Machine-learning estimates, not calculations

Fddd Sc2S3(001) on Immm K2PtS2(001) by surrogate r2SCAN+rVV10 -> work per unit area to separate the interface into two free surfaces 0.52 J/m^2
I4/mcm Zr2Ni(211) on R-3m NaHoS2(10-14) by surrogate r2SCAN+rVV10 (remark: this method failed a lab check: work of separation) -> work per unit area to separate the interface into two free surfaces 1.61 J/m^2
ScPd<sub>3</sub>(100)/FePt(001) stack by surrogate r2SCAN+rVV10 -> work per unit area to separate the interface into two free surfaces 4.5 J/m^2
P42/mnm IrO2(101) on R-3c NdAlO3(0001) by surrogate r2SCAN+rVV10 (remark: this method failed a lab check: work of separation) -> work per unit area to separate the interface into two free surfaces 2.08 J/m^2
TbZn(110)/CsGeI<sub>3</sub>(11-20) stack by surrogate r2SCAN+rVV10 (remark: this method failed a lab check: work of separation) -> work per unit area to separate the interface into two free surfaces 1.44 J/m^2
interface between Pd(111) and CoSi(110) by surrogate r2SCAN+rVV10 (remark: this method has passed no lab check, and failed one on pairs that react) -> reversible work per unit area to separate the interface into two free surfaces 3.9 J/m^2
K<sub>3</sub>Sb(10-11)/SiSe<sub>2</sub>(110) stack by surrogate r2SCAN+rVV10 -> work per unit area to separate the interface into two free surfaces 0.37 J/m^2
Si(111)/ZnTiO<sub>3</sub>(0001) stack by surrogate r2SCAN+rVV10 -> work per unit area to separate the interface into two free surfaces 1.42 J/m^2
Fm-3m HfN(100) on Pm-3m TiTc(110) by surrogate r2SCAN+rVV10 -> work per unit area to separate the interface into two free surfaces 3.47 J/m^2
R-3m AgInO2(01-12) on Fm-3m K2PtCl6(100) by surrogate r2SCAN+rVV10 -> work per unit area to separate the interface into two free surfaces 0.36 J/m^2
ScRh<sub>3</sub>(111)/Pt<sub>3</sub>Si(11-1) stack by surrogate r2SCAN+rVV10 -> work per unit area to separate the interface into two free surfaces 4.42 J/m^2
ThRh<sub>3</sub>(111)/Pd<sub>3</sub>Sn(111) stack by surrogate r2SCAN+rVV10 -> work per unit area to separate the interface into two free surfaces 3.61 J/m^2
SiB<sub>3</sub>(100)/AlSb(100) stack by surrogate r2SCAN+rVV10 -> work per unit area to separate the interface into two free surfaces 2.6 J/m^2
NdZn(111)/NaErS<sub>2</sub>(0001) stack by surrogate r2SCAN+rVV10 (remark: this method failed a lab check: work of separation) -> work per unit area to separate the interface into two free surfaces 1.33 J/m^2
Ti<sub>6</sub>Ge<sub>5</sub>(010)/ferroelectric orthorhombic ZrO<sub>2</sub>(100) stack by surrogate r2SCAN+rVV10 (remark: this method failed a lab check: work of separation) -> work per unit area to separate the interface into two free surfaces 1.81 J/m^2
TaMoN(001)/Au(100) stack by surrogate r2SCAN+rVV10 -> work per unit area to separate the interface into two free surfaces 1.86 J/m^2
Ru(0001)/TiAl(110) stack by surrogate r2SCAN+rVV10 -> work per unit area to separate the interface into two free surfaces 4.71 J/m^2
P63/mmc AuSn(10-10) on Fm-3m LaTe(100) by surrogate r2SCAN+rVV10 -> work per unit area to separate the interface into two free surfaces 1.18 J/m^2
Re(0001) on Sr-ended SrZrO3(101) (orthorhombic perovskite structure) by surrogate r2SCAN+rVV10 (remark: this method failed a lab check: a work of adhesion's change between two substrates) -> reversible work per unit area to separate the interface into two free surfaces 1.05 J/m^2
PdSi(011)/V<sub>3</sub>S(110) stack by surrogate r2SCAN+rVV10 -> work per unit area to separate the interface into two free surfaces 2.74 J/m^2
ScB<sub>2</sub>(10-11)/SiC(110) [F-43m] stack by surrogate r2SCAN+rVV10 (remark: this method failed a lab check: work of separation) -> work per unit area to separate the interface into two free surfaces 3.49 J/m^2
ZrSiSe(001)/HfSi<sub>2</sub>(001) stack by surrogate r2SCAN+rVV10 -> work per unit area to separate the interface into two free surfaces 0.85 J/m^2
P213 FeSi(100) on Pa-3 ZnSe2(100) by surrogate r2SCAN+rVV10 -> work per unit area to separate the interface into two free surfaces 1.91 J/m^2
YPt<sub>3</sub>(110)/BaCu<sub>4</sub>S<sub>3</sub>(011) stack by surrogate r2SCAN+rVV10 (remark: this method failed a lab check: work of separation) -> work per unit area to separate the interface into two free surfaces 2.28 J/m^2